Formula, Space group, System, Theory, Surface energy [J/m2]
Rb2ZnO2, Ibam, (101) surface, ML-DFT (r2SCAN), 0.4